Properties predicted by machine learning for known or invented materials (not calculations):

Crystal & Theory & Interface energy per unit area [J/m²] \\
\hline
LaOs2 deposited on Si(110) & ML-r2SCAN meta-GGA & -0.84 \\
Ti2Ga on F-terminated diamond(001) & ML-r2SCAN meta-GGA & -2.01 \\
V2AlC deposited on Ge(111) & ML-r2SCAN meta-GGA & 0.60 \\
YAs deposited on AlN(000-1) & ML-r2SCAN meta-GGA & 2.12 \\
ScGa3 deposited on ZnTe(001) & ML-r2SCAN meta-GGA & 0.19 \\
TiTe deposited on 6H-SiC(000-1) & ML-r2SCAN meta-GGA & 1.38 \\
IrO2 deposited on ZnO(10-10) & ML-r2SCAN meta-GGA & 1.25 \\
Zr5Si3 deposited on F-terminated diamond(111) & ML-r2SCAN meta-GGA & -4.02 \\
YH2 deposited on BeTe(001) & ML-r2SCAN meta-GGA & -0.43 \\
Mo3Ge deposited on ZnTe(110) & ML-r2SCAN meta-GGA & 1.65 \\
Nb3Sn on GaAs(001) & ML-r2SCAN meta-GGA & 0.53 \\
Y3Si5 deposited on ZnO(10-10) & ML-r2SCAN meta-GGA & -2.96 \\
NbSn2 deposited on diamond(110) & ML-r2SCAN meta-GGA & 3.95 \\
VRh on ZnSe(001) & ML-r2SCAN meta-GGA & 0.86 \\
YCu5 deposited on InGaAs2(110) & ML-r2SCAN meta-GGA & 0.16 \\
Cd deposited on AlGaSb2(001) & ML-r2SCAN meta-GGA & 0.44 \\
Ti5Ge3 deposited on Si(100) & ML-r2SCAN meta-GGA & 0.71 \\
HfN deposited on Si(111) & ML-r2SCAN meta-GGA & 1.25 \\
ErH2 deposited on AlAs(110) & ML-r2SCAN meta-GGA & 0.33 \\
ZrNi2Ga deposited on Cd2SeTe(110) & ML-r2SCAN meta-GGA & 0.22 \\
HfW2 deposited on InAlAs2(110) & ML-r2SCAN meta-GGA & 0.77 \\
LuSi deposited on ZnS(001) & ML-r2SCAN meta-GGA & -0.98 \\
TiNi deposited on InAlP2(001) & ML-r2SCAN meta-GGA & -0.32 \\
Ti5Si3 deposited on CdZnTe2(110) & ML-r2SCAN meta-GGA & 0.98 \\